These calculated values have been blurred a little, so none is exact.

Going by approximate r²SCAN, the three-dimensional migration energy for diffusion of ruthenium-site manganese via ruthenium vacancies in ruthenium metal (P63/mmc, #194, hcp) should be about 2.4 eV.
Entry for diffusion of interstitial cobalt in disilicon dinitride oxide (Cmc21, #36, orthorhombic, charge state +1, unpaired electrons: 2): approximate r²SCAN migration barrier along [0 0 1] = about 0.54 eV.
The (+8/+6) thermodynamic transition level above the valence band edge that approximate PBE0 assigns to the carbon–molybdenum complex (C_O–Mo_In) in c-indium sesquioxide (remark: the host may rearrange around C_O–Mo_In(+8); C_O–Mo_In(+8) may not be converged; C_O–Mo_In(+6) has rearranged away from the named sites; C_O–Mo_In(+6) may not be converged; the host may rearrange around C_O–Mo_In(+6); a level of C_O–Mo_In may be missing) is about 1.07 eV.
The predicted metastable (+2/+1) thermodynamic transition level above the valence band edge for the carbon–zirconium complex (C_O–Zr_In) in bixbyite indium sesquioxide (Ia-3, #206) (remark: C_O–Zr_In(+2) has rearranged away from the named sites), using approximate HSE, is about 2.74 eV.
In the approximate r²SCAN description of a substitutional Sb impurity (Ge or Si site) at the Si0.5Ge0.5-on-Si(001) interface (1.69·10¹⁴ at./cm²) (remark: the alloy is an ordered stand-in), the interface segregation energy with respect to a bulk-like site in Si0.5Ge0.5 is about -0.04 eV.
The predicted vacancy formation energy for Zr migration by the vacancy mechanism in Ti (P63/mmc, hcp, on Ti's site, paired with a vacancy of Ti), using approximate r²SCAN, is 2.70 eV.
[approximate r²SCAN] The ΔG_seg at grain boundaries for the Ru host with Pb solute at T = 400 K is -1.1 eV.
For Al0.3125Ga0.6875N/Al0.9375Ga0.0625N on GaN(0001), the approximate HSE06+SOC ΔE_c (Al0.9375Ga0.0625N relative to Al0.3125Ga0.6875N) is about 0.69 eV.
The approximate r²SCAN upper limit on E_mig for 3D diffusion for diffusion of interstitial nickel in yttrium trifluoride (Pnma, #62, orthorhombic, charge state +2, unpaired electrons: 2) is about 2.77 eV.
Evaluating the E_seg (from bulk Si) for a substitutional Mg impurity (Ge or Si site) at the Si0.5Ge0.5-on-Si(111) interface (1.95·10¹⁴ at./cm²) (remark: the alloy is an ordered stand-in) with approximate r²SCAN gives about -0.5 eV.
With exchange and correlation described by approximate HSE, the metastable (+2/+1) thermodynamic transition level below the conduction band edge for the silicon–hydrogen complex (Si_La–H_i) in hexagonal lanthanum(III) oxide is about 0.67 eV.
Density functional theory with approximate r2SCAN+rVV10 with HSE06 band edges puts the ΔE_c (InSb relative to CaCrO4) for InSb(110) on top of CaCrO4(100) at about 0.1 eV.
With approximate r²SCAN, the E(d = 3.43 Å) − E(nearest pair) for q = +2 (lowest found) for the yttrium–vacancy complex (Y_Al–Va_O) in α-aluminium oxide is about 1.05 eV.
